Surrogate-model predictions

film of anticotunnite Cs$_2$S(101) on trigonal SrSb$_2$O$_6$(10$\bar{1}$1) by ML-predicted r²SCAN+rVV10 -> work of separation per unit area 0.47 J/m²
P-3m1 Ag2F(10-10) on C2/m Ni3Sn4(001) by ML-predicted r²SCAN+rVV10 -> work of separation per unit area 1.68 J/m²
film of cubic LaMg$_2$(110) on cubic ZnGa$_2$O$_4$(110) by ML-predicted r²SCAN+rVV10 (remark: this method failed a lab check: work of separation) -> work of separation per unit area 3.32 J/m²
film of cubic YIr$_2$(111) on trigonal TiS$_2$(0001) by ML-predicted r²SCAN+rVV10 (remark: this method failed a lab check: work of separation) -> work of separation per unit area 2.43 J/m²
CuZn(110)/Sr-terminated SrZrO$_3$(010) (orthorhombic perovskite structure) interface by ML-predicted r²SCAN+rVV10 (remark: this method failed a lab check: a work of adhesion's change between two substrates) -> interface separation energy 0.98 J/m²
film of tetragonal NbRu(101) on cubic BP(100) by ML-predicted r²SCAN+rVV10 (remark: this method failed a lab check: work of separation) -> work of separation per unit area 4.23 J/m²
Fm-3m ZrO2(111) on P63/mmc LiO(0001) by ML-predicted r²SCAN+rVV10 -> work of separation per unit area 0.72 J/m²
Tl(0001) on Y-ended YB2(11−21) (aluminium diboride structure) by ML-predicted r²SCAN+rVV10 (remark: this method has passed no lab check, and failed one on pairs that react) -> interface separation energy 1.33 J/m²
film of tetragonal Nb$_5$Te$_4$(100) on tetragonal Hf$_3$Ge$_2$(110) by ML-predicted r²SCAN+rVV10 -> work of separation per unit area 2.44 J/m²
film of trigonal Hf$_2$N$_2$S(0001) on 4H SiC(0001)A by ML-predicted r²SCAN+rVV10 -> work of separation per unit area 4.07 J/m²
Fm-3m LaBi(100) on Fm-3m ErAs(100) by ML-predicted r²SCAN+rVV10 -> work of separation per unit area 0.86 J/m²
film of B2 LiTl(110) on rhombohedral PdCoO$_2$(01$\bar{1}$2) by ML-predicted r²SCAN+rVV10 -> work of separation per unit area 1.98 J/m²
Pm-3n V3Sb(100) on P4/mmm CoPt(100) by ML-predicted r²SCAN+rVV10 -> work of separation per unit area 4.47 J/m²
film of delafossite PtCoO$_2$(01$\bar{1}$2) on cubic RuTe$_2$(100) by ML-predicted r²SCAN+rVV10 (remark: this method failed a lab check: work of separation) -> work of separation per unit area 1.37 J/m²
V(110)/Zr-terminated CaZrO$_3$(010) (orthorhombic perovskite structure) interface by ML-predicted r²SCAN+rVV10 (remark: this method failed a lab check: a work of adhesion's change between two substrates) -> interface separation energy 2.24 J/m²
I4/mmm La2BiO2(101) on Pm-3m ScPd3(100) by ML-predicted r²SCAN+rVV10 -> work of separation per unit area 2.03 J/m²